Approximate values: calculated results with some random noise added.

In approximate PBE0, the (1+/1−) thermodynamic transition level above the valence band edge associated with C on O's site next to Mg on Hf's site in HfO2 (Pca21) is about 4.3 eV.
Within the approximate r2SCAN+rVV10 with HSE06 band edges approximation, the E_c(CdSe) - E_c(MgB4) for P63mc CdSe(10-10) on Pnma MgB4(100) takes the value -0.79 eV.
We report the approximate DFT (r2SCAN) (0/1−) thermodynamic transition level above the valence band edge for a N substitutional on O in hexagonal lanthanum oxide as about 1.0 eV.
The approximate r2SCAN+rVV10 with HSE06 band edges functional places the φ_Bn for the interface between Rh(111) and La-terminated La2SiO5(010) at 2.63 eV.
Going by approximate DFT (r2SCAN), the 3D migration energy E_m (upper bound) for interstitial S (S(i)) diffusion in fluorite-type calcium fluoride (2- charge state) (remark: r2SCAN's barrier changed by -0.87 eV from the smaller supercell to the larger, so it may not be converged in the cell's size; In r2SCAN a form with the displaced host atom further from the guest, or the host further rearranged, lies up to 0.8 eV below the lowest compact form; The lowest form's or the saddle's largest moves, in the smaller cell and then in HSE06, add up to over 0.8 Å, so HSE06's value is less sure) should be 0.5 eV.
